Estimates, from a fitted model

# ML-estimated thermal conductivity [W/(m K)]; ML-estimated heat of formation [eV/atom]; ML-estimated maximum zone-centre phonon frequency [cm-1]
Pr3Na9Rb6Sb8 | 0.9 -0.69 190
P2PdS6 | 8 -0.31 593
sulfur tetrachloride [C2/c] | 1.4 -0.30 531
Mn3HoBa2O7 | 2.3 -2.77 601
Cu5In2La3Se3S7 | 0.8 -1.18 321
RhYCa3O6 | 2.2 -2.95 623
Tb6CoSb2 | 2.5 -0.73 168
HgBa3As2Se9 | 0.49 -1.05 295